# Estimates from a network trained on simulations for known or invented materials

Compound  Functional  Unrelaxed work of separation [J/m²]
ML WSSe (S side down) in contact with Ru (101̄0)  ML-r2SCAN+rVV10  1.55